# Neural-network predictions for possibly hypothetical materials

With ML-r2SCAN, we obtain for monoclinic Au3FeLa4 (Pm) an interband ε2 (1.25 eV) of 31.8.